Calculated results with some random noise added

approximate HSE06 predicts that the La_Zr substitutional defect next to La occupying one Zr site in monoclinic ZrO2 (remark: the host may rearrange around La_Zr–La_Zr(+2); the host may rearrange around La_Zr–La_Zr(0)) has a position of the +2/0 level above the VBM of 0.28 eV. approximate HSE06 gives a nearest-neighbor pair of a C_O substitution and C replacing an O atom in monoclinic HfO2 (P21/c) (remark: a level of C_O–C_O may be missing) a -1/-2 ionization level above the VBM of 4.24 eV. approximate r2SCAN predicts that the +2 state of interstitial Cu in rhombohedral LaAlO3 (unpaired electrons: 1) has a migration enthalpy (in all three dimensions) of 2.37 eV. approximate HSE06 gives Sc on Hf's site next to Ti on Hf's site in HfZrO4 (Pc) (an ordered alloy) a charge-neutral pair binding energy of 0.44 eV. approximate HSE06 predicts that a nearest-neighbor pair of a V_Al vacancy and substitutional magnesium on the aluminum sublattice in wurtzite AlN (P63mc) (remark: Mg_Al–v_Al(-4) may not be converged; Mg_Al–v_Al can rearrange into a lower defect; v_Al can rearrange into a lower defect) has a binding energy (positive if they attract) (Mg_Al(-1) + v_Al(-3) → Mg_Al–v_Al(-4)) of -1.55 eV. approximate HSE06 gives Mn replacing a Ga atom beside Al replacing a Ga atom in wurtzite GaN a 0/-1 level, VBM-referenced of 1.17 eV. approximate r2SCAN gives K_int [+1] in InGaZnO4 (P2/m) (ordered crystalline) (remark: r2SCAN's barrier changed by -0.36 eV from the smaller supercell to the larger, so it may not be converged in the cell's size; In r2SCAN a form with the displaced host atom further from the guest, or the host further rearranged, lies up to 0.2 eV below the lowest compact form) an energy barrier for diffusion (excluding formation) (along [0 1 0]) of 0.91 eV. approximate HSE06 gives a complex of Al in place of one Ge atom and Ga on the Ge site in diamond-cubic Ge (Fd-3m) (remark: Al_Ge–Ga_Ge(-1) may not be converged) a thermodynamic charge transition level (-1/-2) from the valence band of 0.17 eV.